Estimates, from a fitted model

Columns: ML-estimated band gap [electron-volts]; ML-estimated thermal conductivity λ [W/(cm K)]
Li0.6Rb0.4YF4 | 10.74, 0.0282
Ge0.3Sn0.7Bi2Te4 | 0.19, 0.0065
K₀.₀₃Cs₁.₉₇Sn₂IBr₅ | 1.71, 0.00393
Hg₀.₃Zn₀.₇S | 2.28, 0.0178
Hg0.99Zn0.01S | 1.58, 0.0097
Li2SrSiS4 | 4.34, 0.0225
Sr₃Ga₀.₂₃SbO₀.₀₆N₀.₆₉ | 0.87, 0.0099
K₃Rb₂Sc₆Zn₃H₂₉ | 3.38, 0.0217